Surrogate-model predictions

Task: estimate the ML-predicted HSE06 result for a titanium vacancy beside a Sc_Ti substitution in anatase TiO2 (I41/amd).
Answer: binding energy in the neutral charge state 0.49 eV

Task: estimate the estimated HSE06 result for one Cu atom in an interstitial position and a single Zn atom replacing Zr on neighbouring sites in Hf0.5Zr0.5O2 in hafnia's polar orthorhombic form, with Hf and Zr in alternate (001) planes.
Answer: binding energy of the complex formed via Zn_Zr(-2) + Cu_i(+1) → Zn_Zr–Cu_i(-1) 1.04 eV